Estimates, from a fitted model

Columns: ML-estimated band gap [electron volts]; ML-estimated volume per atom [Å³]; ML-estimated thermal conductivity [W/(m K)]; ML-estimated melting temperature [kelvins]; ML-estimated linear thermal expansion coefficient [10⁻⁶/K]
InSm3O6: 4.34 15.0 4.08 2400 9.2
Bi0.11Dy0.89VO4: 3.35 13.6 5.6 1900 4.5
PbBiHoSe4: 0.54 28 0.68 1300 14.0
CsSi5CoO12: 4.45 14.8 2.46 1500 9.1
La3PPbO8: 3.88 15.2 1.36 1900 10.7
Bi2Ag3CsTe5: 0.39 32 0.275 920 23.2
CuIn0.96Te1.8S0.2: 0.93 29 2.31 1000 9.2
BaBr1.3I0.7: 5.72 36 0.75 1100 32.3
Fe0.9Co0.1N: 0.69 9.8 15.6 1600 8.2
Tl2MnC4N4: 3.22 18.8 1.72 650 16.5
Zn0.08Mg0.92CdTe2: 2.32 33 2.11 1200 4.9
KYGeS3.8Se0.2: 2.97 25 1.33 1200 17.2
Na1.84K0.16Mn3O7 (space group P-1, no. 2): 1.30 11.6 3.98 1500 14.1
Cs2Sn(AsSe3)2: 1.48 32 0.55 770 26.7
Ba4GaTaO8: 4.11 16.0 1.44 2000 12.5
Li2Ge0.97Se0.03O3: 5.80 10.8 6.6 1400 14.1